ML-r2SCAN predicts that the (11-22) surface of Ba5Ru2O10 [P312] has an estimated surface band gap of 0.90 eV.